Calculated results with some random noise added

monoclinic ZrO2 (space group P21/c), Hf on Zr's site next to interstitial F by approximate HSE (remark: Hf_Zr–F_i(+1) can rearrange into a lower defect; Hf_Zr–F_i can rearrange into a lower defect) => trap level Et − Ev (+/0) 0.95 eV
monoclinic HfO2, Li_i-C_O pair by approximate HSE (remark: the host may rearrange around C_O–Li_i(+7); C_O–Li_i(+7) may not be converged; C_O–Li_i(+5) may not be converged) => trap level Et − Ev (7+/5+) 1.42 eV
HfZrO4 (space group Pc), Ta_Hf-Mg_Hf pair, chemically ordered alloy by approximate HSE => trap level Et − Ev (0/−) 0.96 eV
alpha-Al2O3 (space group R-3c), C on O's site next to Ga on Al's site by approximate HSE (remark: C_O–Ga_Al(+4) may not be converged) => trap level Et − Ev (4+/3+) 1.99 eV
β-SiC, H_i defect by approximate HSE => trap level Et − Ev (+/−) 1.53 eV
zircon-type HfSiO4, Y_Hf-La_Hf pair by approximate HSE => trap level Et − Ev (0/−) 0.37 eV
α-quartz SiO2, Li_i-C_Si pair by approximate HSE (remark: C_Si–Li_i can rearrange into a lower defect) => trap level Et − Ev (0/−) 6.26 eV
wurtzite AlN, Li_Al-Li_Al pair by approximate HSE (remark: Li_Al–Li_Al can rearrange into a lower defect) => trap level Et − Ev (−/2−) 1.82 eV
diamond cubic Si (space group Fd-3m), Fe_i-In_Si pair by approximate HSE => trap level Et − Ev (+/0) -0.02 eV